Surrogate-model predictions for real and hypothetical materials:

## Be3La gate electrode on a-Al2O3
ML-DFT (r2SCAN) results
remark: a learned potential made the glass
unrelaxed W_sep: 2.56 J/m^2